Crystal; Symmetry; System; Functional; Remark; Result
trigonal As4Mn3NbO24Sr4; P3; -; ML-r2SCAN meta-GGA; -; average electron effective mass 14 m_0
Ba2Pa2InCuS8; P21/m; I on S's site; ML-DD-RSH-CAM; further charges may be stable; E(1+/0) - E_VBM 1.3 eV
hexagonal C16HfTi16V2; P-6m2; -; ML-r2SCAN meta-GGA; -; intraband plasma frequency 2.3 eV
orthorhombic BeSe6Sr2Te; Pna2_1; neutral Se vacancy defect (VSe), Se-rich growth conditions; ML-r2SCAN meta-GGA; -; defect formation enthalpy ΔH_f 0.5 eV
Ag(001) on top of B-ended HfB2(0001); -; -; ML-r2SCAN+rVV10; this method failed a lab check; work of interfacial separation per unit area 2.9 J/m^2
HfSi2 contact to GaN(0001); -; -; ML-r2SCAN with HSE06 band edges; this method failed a lab check; electron barrier height 0.3 eV
non-crystalline Al0.55Ga0.45Ox; -; -; ML-r2SCAN+rVV10; a learned potential made the glass; per-atom formation energy -2.7 eV atom⁻¹
Ru2B3 contact to CdTe(001); -; -; ML-r2SCAN meta-GGA; -; interfacial energy per unit area (γ_int) 1.3 J/m^2